Surrogate-model predictions for real and hypothetical materials (not simulated directly):

ML-r²SCAN+rVV10 run on Pb3CaCl8 (Pm-3m, #221) finished: predicted band gap = 3.90 eV
ML-r²SCAN+rVV10 run on GaTi3RbSb4 (P6/mmm, #191) finished: predicted band gap = 0.00 eV
ML-DFT-r2SCAN run on Ti12ON2 (P312, #149) finished: predicted band gap = 0.00 eV
ML-DFT-r2SCAN run on Ir4MgY (F-43m, #216) finished: predicted band gap = 0.00 eV
ML-DFT-r2SCAN run on TaCu3Te4 (Fmm2, #42) finished: predicted band gap = 1.05 eV
ML-r²SCAN+rVV10 run on BeSr3Mg4Se8 (P1, #1) finished: predicted band gap = 2.90 eV
ML-DFT-r2SCAN run on AuBaGe2 (P4/mmm, #123) finished: predicted band gap = 0.00 eV
ML-optB86b-vdW run on PbPd7SO14 (P31m, #157) finished: predicted band gap = 0.20 eV